Machine-learning estimates, not calculations

## body-centered cubic Li(110) on NaCl-type KH(110)
ML-estimated r²SCAN+rVV10 results
remark: this method failed a lab check: work of separation
work of separation W_sep: 0.54 J m⁻²

## cubic LuPd(100) on wurtzite-derived Mg2PN3(100)
ML-estimated r²SCAN+rVV10 results
remark: this method failed a lab check: work of separation
work of separation W_sep: 1.82 J m⁻²